# Surrogate-model predictions for materials that may not exist (not first-principles results)

With ML-HSE06 hybrid DFT, we obtain for Ba2MnGe2O7 in P-421m an optical dielectric constant of 2.98.
Calculations on the Al0.375Ga0.625As0.625P0.375/In0.875Al0.0625Ga0.0625As interface (substrate: GaP(110)) with ML-HSE06+SOC (remark: this method failed a lab check) yield a valence-band edge of the first layer above that of the second layer of -0.77 eV.